Estimated by a model fitted to DFT

Compound & Method & Remark & Work of separation [J/m²] \\
\hline
In(101) covered by Hf$_5$Ge$_3$(10$\bar{1}$0) & surrogate r2SCAN+rVV10 & - & 2.5 \\
Rh$_2$O$_3$(010) covered by Mo$_2$C(010) & surrogate r2SCAN+rVV10 & this method failed a lab check: work of separation & 4.1 \\
Bi(0001) covered by Ti$_2$C(111) & surrogate r2SCAN+rVV10 & - & 1.8 \\
LaB$_6$(111) covered by YPd$_3$(111) & surrogate r2SCAN+rVV10 & - & 3.3 \\
Ba$_2$ZrS$_4$(001) covered by Y$_2$Ge$_2$O$_7$(001) & surrogate r2SCAN+rVV10 & - & 0.9 \\
Lu(0001) covered by Ir(110) & surrogate r2SCAN+rVV10 & - & 5.6 \\
ZnO(10$\bar{1}$0) covered by WP$_2$(010) & surrogate r2SCAN+rVV10 & this method failed a lab check: work of separation & 1.4 \\
YGe(010) covered by YPd$_3$(111) & surrogate r2SCAN+rVV10 & - & 2.5 \\
SrCu$_2$O$_2$(100) covered by Hf$_3$AlN(001) & surrogate r2SCAN+rVV10 & this method failed a lab check: work of separation & 2.3 \\
P6/mmm YSi2(10-10) on Fm-3m Al(110) & surrogate r2SCAN+rVV10 & - & 1.8 \\
SnSe$_2$(0001) covered by WSi$_2$(001) & surrogate r2SCAN+rVV10 & this method failed a lab check: work of separation & 1.3 \\
MgSc$_2$S$_4$(110) covered by RbIO$_3$(11$\bar{2}$0) & surrogate r2SCAN+rVV10 & - & 0.7 \\
Cu$_2$GeTe$_3$(121) covered by ZrB$_2$(0001) & surrogate r2SCAN+rVV10 & - & 2.8 \\
MgSiN$_2$(010) covered by Sr$_2$Ge(100) & surrogate r2SCAN+rVV10 & - & 1.1 \\
RuGa$_2$(001) covered by HfS$_2$(0001) & surrogate r2SCAN+rVV10 & - & 0.8 \\
LaH$_2$(111) covered by Nb(111) & surrogate r2SCAN+rVV10 & - & 2.1 \\